Estimated by a model fitted to DFT

Task: estimate the estimated HSE result for Nb at the Hf position paired with Na at the Hf position in m-hafnium(IV) oxide (remark: shallow levels aren't counted).
Answer: (2-/3-) charge transition level above the VBM 4.52 eV

Q: What does ML-predicted HSE give for Cl at the C position paired with B at the Si position in 3C-carborundum?
A: The pair binding energy (B_Si⁻ + Cl_C³⁺ ⇌ (B_Si–Cl_C)²⁺, isolated defects minus complex) is 3.07 eV.